Surrogate-model predictions (not first-principles results)

indium arsenide/AlxGa1−xAs (x = 0.875) heterojunction on a (001) GaAs substrate
functional: ML-HSE06 with spin–orbit coupling
remark: this method failed a lab check
valence band discontinuity ΔEv (positive if higher in InAs): 0.82 eV

PtCoO2 on Ga2AsSb(001)
functional: ML-r²SCAN
interfacial energy γ: -2.00 J/m^2

amorphous Si46C38N16 at 1.516 g/cm³
functional: ML-r2SCAN+rVV10
remark: a learned potential made the glass
energy of formation ΔEf: 0.12 eV atom⁻¹

SrCaV4O12 (Pmm2), vanadium vacancy, defect formation energy minimized over growth conditions
functional: ML-r2SCAN with HSE06 band edges
remark: further charges may be stable
formation energy (EF = Eg/2): 5.21 eV

amorphous Si66H23Ti7N4 at 2.295 g/cm³
functional: ML-r²SCAN
remark: a learned potential made the glass
ε(0): 15.9

Bi-doped Cu at 400 K
functional: ML-r²SCAN
grain boundary segregation free energy: -1.05 eV

ML molybdenum ditelluride/hafnium(10-10)
functional: ML-r2SCAN+rVV10
ideal work of separation (unrelaxed): 1.74 J/m^2

Fe2Hg5Se8 (I-4m2)
functional: ML-r2SCAN+rVV10
shear elastic modulus: 13.3 GPa

B70H5N25 glass (density 3.092 g/cm³)
functional: ML-r2SCAN+rVV10
remark: a learned potential made the glass
energy of formation ΔEf: -0.22 eV atom⁻¹

SrLaScTiO6 (R3)
functional: ML-r²SCAN
electronic part of the relative permittivity (εel): 4.91

Lu3Nb3Ga8Sb (Pm-3m)
functional: ML-HSE
estimated band gap: 0.00 eV

Se39Te32Ti29 glass
functional: ML-r2SCAN+rVV10
remark: a learned potential made the glass
mass per unit volume: 4.86 g/cm3